ML-r²SCAN+rVV10 gives bilayer Ni2SbTe2 (remark: this method failed a lab check) a work of separation of 0.42 J/m².

ML-r²SCAN+rVV10 predicts that a bilayer of FeS (remark: this method failed a lab check) has a work of separation of 0.33 J/m².

ML-r²SCAN+rVV10 predicts that a bilayer of HfSe₃ (remark: this method failed a lab check) has a work of separation of 0.34 J/m².

ML-r²SCAN+rVV10 predicts that a bilayer of SiGeAsH₃O₃ (remark: this method failed a lab check) has a work of separation of 0.21 J/m².

ML-r²SCAN+rVV10 predicts that bilayer FeBr2 (remark: this method failed a lab check) has a work of separation of 0.21 J/m².

ML-r²SCAN+rVV10 predicts that bilayer CdAlBr4 (remark: this method failed a lab check) has a work of separation of 0.17 J/m².

ML-r²SCAN+rVV10 predicts that a bilayer of MoNCl₃ (remark: this method failed a lab check) has a work of separation of 0.16 J/m².

ML-r²SCAN+rVV10 predicts that a bilayer of Pt₂SbTe₂ (remark: this method failed a lab check) has a work of separation of 0.56 J/m².